Estimates for ideal, clean interfaces

[surrogate r²SCAN+rVV10] R32 Ni3S2(21-31) on P-3m1 Mg3Sb2(10-11) (remark: this method failed a lab check: work of separation): work of separation W_sep = 0.7 J/m²
[surrogate r²SCAN+rVV10] PaN (100)/Ir3Si (001) interface: work of separation W_sep = 4.5 J/m²
[surrogate r²SCAN+rVV10] PdTe (10-10)/ZrRh3 (100) interface: work of separation W_sep = 2.6 J/m²
[surrogate r²SCAN+rVV10] PrH2 (110)/A15 W (110) interface: work of separation W_sep = 2.7 J/m²